At the ML-r2SCAN+rVV10 level, CdZn₃BiSb₇ (space group P2₁) (temperature: 300) shows an isotope-pure κph at T = 300 K, averaged over directions (BTE, r2SCAN) of 2.35 W/m-K.

According to ML-r2SCAN+rVV10 with HSE06 band edges, rhombohedral ZnSnO₃(112̄0)/cubic ScPdSb(110) has a VBO (film − the substrate) of -3.23 eV.

At the ML-r2SCAN level, a (101̄2) slab of MgPdCu (space group P3) shows a surface energy γ of 1.31 J m-2.

At the ML-r2SCAN with hybrid band edges level, an amorphous Er₀.₇Lu₀.₃O₀.₉₁N₀.₃₉/monolayer WSe₂ stack (remark: a learned potential made the glass; this method failed a lab check; 4f levels left out) shows a CBO (insulator − the semiconductor) of 2.18 eV.

At the ML-r2SCAN+U and HSE06 level, Mg₄NiMn₃O₈ (space group C2/m) shows an εs of 13.1.

According to ML-r2SCAN+rVV10 with HSE06 band edges, F on O's site in AuSeO3 (space group P-1) (remark: further charges may be stable) has a (+1/0) thermodynamic transition level above the valence band edge of 1.11 eV.

At the ML-r2SCAN level, Ga3Al3O8 (space group C2) shows a clamped-ion dielectric permittivity ε(∞) of 3.49.

At the ML-HSE06 level, SmLu3O6 (space group C2/c) shows a clamped-ion dielectric permittivity ε(∞) of 3.71.

At the ML-r2SCAN+rVV10 level, amorphous Ge32Ga19Se16Te33 (remark: a learned potential made the glass) shows a Young's modulus of 34.2 GPa.

At the ML-r2SCAN level, Mg2Sc2O5 (space group Pbam) shows a valence-band hole effective mass of 2.21 m_0.

According to ML-r2SCAN, La₃CuSnSe₃ (space group Cc) has an average electron effective mass of 0.58 m_0.

According to ML-r2SCAN with HSE06 band edges, RhTe on CdS(0001) (remark: this method failed a lab check) has an electron barrier height of 0.24 eV.

According to ML-r2SCAN with HSE06 band edges, a BaSi₆/3C-SiC(100) Schottky junction (remark: this method failed a lab check) has an electron barrier height of 0.25 eV.

At the ML-r2SCAN with HSE06's shift level, Zr₀.₅₂La₀.₄₈Ox glass (remark: a learned potential made the glass; this method failed a lab check) shows an estimated Tauc-plot optical bandgap of 5.20 eV.

At the ML-r2SCAN level, Ba₂Sr₅Ca₅Cu₉ (space group Cmcm) shows a free-carrier plasma frequency of 2.33 eV.

At the ML-r2SCAN+D4 level, a (001) slab of ZrRu (space group P4/nmm) shows a surface energy γ of 2.14 J m-2.

According to ML-r2SCAN+rVV10 with HSE06 band edges, P4/nmm SnO(001) on Fd-3m La2Zr2O7(110) has a VBO (film − the substrate) of 2.43 eV.

According to ML-r2SCAN+rVV10, CaMg2Cl6 (space group P-31m) has a valence-band hole effective mass of 2.59 m_0.

At the ML-HSE06+SOC level, the AlAs₁₋ₓSbₓ (x = 0.875)/AlₓGa₁₋ₓAs (x = 0.25) heterojunction (substrate: GaAs(110)) (remark: this method failed a lab check) shows a VBO (first layer − the second layer) of 0.80 eV.

According to ML-r2SCAN+rVV10, a (110) slab of Fe₄Ni (space group Fmmm) has a WF of 4.40 eV.

At the ML-r2SCAN+U level, SmV₆O₁₁ (space group Cc) (remark: without LO-TO splitting) shows a highest optical phonon frequency at Γ of 703 cm-1.

According to ML-r2SCAN, FeLa (space group Cmcm) has a direction-averaged coefficient of linear thermal expansion (CLTE) at 300 K of 13.1 ppm/K.

At the ML-r2SCAN level, DyCaAg (space group P6̄2m) shows a formation energy of -0.20 eV/atom.

At the ML-r2SCAN level, Fe₂₅Ni₄ (space group Cmcm) shows a formation energy of -0.01 eV/atom.

At the ML-r2SCAN level, Na20Cd3Pb2O5F20 (space group P21) shows an average electron effective mass of 0.82 m_0.

At the ML-HSE06 level, ordered Sr₀.₂₅Ca₀.₇₅O (space group Cmmm) shows an estimated band gap of 5.11 eV.

At the ML model of the study of adsorption in HSE06 (starting from r2SCAN's structures) level, a (011) slab of Cu₂BeGeTe₄ (space group P1) shows a CO adsorption energy (HSE06) of -0.73 eV.

At the ML-r2SCAN level, a neutral Dy vacancy in DyCoB4 (space group Pbam) (Dy-rich) shows a formation energy E_f of 5.03 eV.

At the ML-r2SCANh level, RuZn₂₀Te₂ (space group P3̄m1) shows a formation energy of -0.06 eV/atom.

According to ML-r2SCAN+rVV10, a (011̄) slab of Cu₃BiMo₂I₃Br₄ (space group P1̄) (from the bulk band edges) has a valence band maximum below the vacuum level of 5.30 eV.

According to ML-r2SCAN+rVV10, Sc₂CuSi (space group P2₁/m) has a formation energy of -0.58 eV/atom.

At the ML-HSE06 with spin-orbit coupling level, Ba₂SiAs₄ (space group I4̄2d) shows an estimated band gap of 1.12 eV.